Estimates, from a fitted model

For each compound: ML-estimated direct gap [electron volts]; ML-estimated energy gap [eV]; ML-estimated highest optical mode frequency [cm⁻¹]; ML-estimated Debye temperature [K]; ML-estimated tensile modulus [GPa]
SnLiN is 2.25, 1.47, 615, 341, 91
BSe0.08S0.92 is 3.68, 3.10, 1035, 474, 96
SrCsAsS4 is 3.06, 2.87, 452, 184, 25.4
TlHoSrSe3 is 2.43, 2.03, 182, 190, 60
In0.98Ga0.02N is 1.28, 0.93, 593, 390, 149
Ag2ZnSiSe4 is 2.31, 2.36, 422, 204, 48.0
ZrBr4 is 3.65, 3.69, 287, 127, 16.0
PtCs2Se8 is 1.63, 1.47, 270, 145, 23.8
EuSe3 is 0.91, 0.83, 235, 191, 52
Al0.57Ga1.43O3 is 5.75, 5.48, 794, 628, 253
SnS0.59Se0.41 is 1.13, 0.99, 259, 205, 49.5
NiS3 is 1.65, 1.00, 507, 356, 90
RbTmTe2O8 is 3.96, 3.06, 840, 319, 96
CuErBaAs3 is 0.76, 0.45, 211, 245, 88
(OH3NH3)3Bi2Br9 is 3.51, 2.76, 2784, 176, 19.3
W2BiRbO8 is 3.56, 3.29, 957, 276, 89
In2O4Zn is 3.40, 3.07, 620, 431, 168
SnZn6Ti3O14 is 4.15, 3.33, 759, 496, 177
Sn0.87In0.13S (No. 62) is 1.32, 1.16, 293, 219, 46.9
NbLiV6Sr3O21 is 3.52, 2.73, 1008, 383, 80
CuSc3GeSe7 is 1.65, 1.38, 314, 254, 71
SrCa2N2 is 2.87, 2.37, 426, 381, 88
K1.4Rb0.6S is 3.74, 2.78, 176, 217, 24.4
TlLuSrSe3 is 2.47, 2.03, 183, 184, 61